These calculated values have been blurred a little, so none is exact

approximate HSE06 predicts that a V_Sb center in zinc blende GaSb (remark: v_Sb(-1) can rearrange into a lower defect; v_Sb can rearrange into a lower defect) has a (+/-) CTL above the VBM of -0.16 eV. approximate HSE06 gives the Si_Ge–Fᵢ center in Ge-I a (+/-) CTL above the VBM of 0.5 eV. approximate HSE06 gives the Hf_Al–Zn_Al center in wurtzite AlN (space group P6₃mc) (remark: at or just beyond a band edge in HSE06) a (-/2-) CTL above the VBM of 6.32 eV. approximate HSE06 predicts that the Au_Si–Cᵢ center in diamond cubic Si (remark: Au_Si–C_i(-1) can rearrange into a lower defect; Au_Si–C_i can rearrange into a lower defect) has a (-/2-) CTL above the VBM of 1.46 eV.